Values estimated by a neural network for materials that may not exist

ML-r2SCAN with HSE06 band edges gives V2Ga5 on SiGe(001) (remark: this method failed a lab check) an electron barrier of 0.69 eV.
ML-r2SCAN with HSE06 band edges predicts that Ag3Sb on top of ZnO(0001) (remark: this method failed a lab check) has an electron barrier of -0.24 eV.
ML-r2SCAN with HSE06 band edges predicts that PtSi on top of Ge(100) (remark: this method failed a lab check) has an electron barrier of 0.65 eV.
ML-r2SCAN with HSE06 band edges predicts that Ti4P3 on 6H-SiC(000-1) (remark: this method failed a lab check) has an electron barrier of 0.93 eV.
ML-r2SCAN with HSE06 band edges predicts that ScRe2 on top of diamond(110) (remark: this method failed a lab check) has an electron barrier of 4.21 eV.
ML-r2SCAN with HSE06 band edges predicts that MoB on 4H-SiC(000-1) (remark: this method failed a lab check) has an electron barrier of 1.24 eV.
ML-r2SCAN with HSE06 band edges predicts that ZrNi3 on Ge(111) (remark: this method failed a lab check) has an electron barrier of 0.49 eV.
ML-r2SCAN with HSE06 band edges gives V2Ga5 on top of H-terminated diamond(100) (remark: this method failed a lab check) an electron barrier of 4.91 eV.
ML-r2SCAN with HSE06 band edges predicts that Gd3Si5 on top of AlGaN2(10-10) (remark: this method failed a lab check; 4f levels left out) has an electron barrier of 1.56 eV.
ML-r2SCAN with HSE06 band edges gives FeAs on top of O-terminated diamond(100) (remark: this method failed a lab check) an electron barrier of 3.11 eV.
ML-r2SCAN with HSE06 band edges gives WB2 on top of InGaP2(110) (remark: this method failed a lab check) an electron barrier of 0.65 eV.
ML-r2SCAN with HSE06 band edges gives Ti5Ge3 on top of Si(111) (remark: this method failed a lab check) an electron barrier of 0.36 eV.
ML-r2SCAN with HSE06 band edges gives VAu2 on top of AlGaN2(0001) (remark: this method failed a lab check) an electron barrier of 1.57 eV.
ML-r2SCAN with HSE06 band edges gives YS on top of InGaAs2(001) (remark: this method failed a lab check) an electron barrier of -0.05 eV.
ML-r2SCAN with HSE06 band edges predicts that ZrPt3 on top of CdSe(0001) (remark: this method failed a lab check) has an electron barrier of -0.25 eV.
ML-r2SCAN with HSE06 band edges gives Pd2B on Ge(110) (remark: this method failed a lab check) an electron barrier of 0.58 eV.